rhombohedral Mg4Rh2CuIr (space group R-3m) by ML-r²SCAN → width of hyperbolic range 0.00 eV
tetragonal La2Mg4P3 (space group I-4m2) by ML-r²SCAN → width of hyperbolic range 0.00 eV
Y3Zn7Ga4 (space group C2/m) by ML-r²SCAN → width of hyperbolic range 0.00 eV
CuAu8P2 (space group C2/m) by ML-r²SCAN → width of hyperbolic range 0.00 eV
rhombohedral Sc2PdAl3 (space group R-3m) by ML-r²SCAN → width of hyperbolic range 0.00 eV
tetragonal CaSc3V3Se2 (space group P4mm) by ML-r²SCAN → width of hyperbolic range 0.00 eV
CaCoSiN (space group P4/nmm) by ML-r²SCAN → width of hyperbolic range 0.01 eV
tetragonal Sc2SbSe (space group P4/mmm) by ML-r2SCAN+rVV10 → width of hyperbolic range 0.00 eV
monoclinic Y4AsFSe2 (space group P2/m) by ML-r2SCAN+rVV10 → width of hyperbolic range 0.00 eV
orthorhombic CeSi5 (space group Immm) by ML-r²SCAN → width of hyperbolic range 0.00 eV
tetragonal Y3Mn2Pt12Au7 (space group P42/nnm) by ML-r²SCAN → width of hyperbolic range 0.00 eV
orthorhombic Y6Ta2Cu9Ni5Pt2 (space group Fddd) by ML-r²SCAN → width of hyperbolic range 0.00 eV
trigonal LaScBa2Cu2 (space group P-3m1) by ML-r²SCAN → width of hyperbolic range 0.00 eV
hexagonal Sc6MoBi2 (space group P-62m) by ML-r²SCAN → width of hyperbolic range 0.00 eV
monoclinic Y4PdCu3 (space group Cm) by ML-r²SCAN → width of hyperbolic range 0.00 eV
rhombohedral TlGa2Se4 (space group R-3m) by ML-r2SCAN+rVV10 → width of hyperbolic range 0.38 eV
tetragonal Sc2TiGaFe4 (space group P4/mmm) by ML-r²SCAN → width of hyperbolic range 0.00 eV
tetragonal GaCu2SnPd2 (space group I4/mmm) by ML-r²SCAN → width of hyperbolic range 0.00 eV
tetragonal LaY4Pt5 (space group P4/mmm) by ML-r²SCAN → width of hyperbolic range 0.00 eV
HfPd3 (space group Pmmn) by ML-r²SCAN → width of hyperbolic range 0.00 eV
hexagonal HfCo2 (space group P63/mmc) by ML-r²SCAN → width of hyperbolic range 0.00 eV
tetragonal Ho2NiPtC (space group P4/mmm) by ML-r²SCAN → width of hyperbolic range 0.00 eV
tetragonal BaScGa (space group P4/nmm) by ML-r²SCAN → width of hyperbolic range 0.00 eV
rhombohedral PrTi2Ni3PdRu2 (space group R3m) by ML-r²SCAN → width of hyperbolic range 0.00 eV
tetragonal La4RuZn3 (space group I4/mmm) by ML-r²SCAN → width of hyperbolic range 0.00 eV
monoclinic Sc6GeAs3P2 (space group Cm) by ML-r2SCAN+rVV10 → width of hyperbolic range 0.00 eV
monoclinic NbPd8Ga2 (space group C2/m) by ML-r²SCAN → width of hyperbolic range 0.00 eV
SrYIrSc (space group R3m) by ML-r2SCAN+rVV10 → width of hyperbolic range 0.00 eV
Cd3IrO5 (space group P-1) by ML-r²SCAN → width of hyperbolic range 0.04 eV
monoclinic AlZnGa5 (space group C2/c) by ML-r²SCAN → width of hyperbolic range 0.00 eV
Ho8Se (space group P-62m) by ML-r²SCAN → width of hyperbolic range 0.00 eV
Si9Ni3Sn4P3Ru (space group Cmcm) by ML-r²SCAN → width of hyperbolic range 0.00 eV